TiPd5Au2 (space group P4/mmm) / ML-r2SCAN meta-GGA / plasma frequency ωp 3.68 eV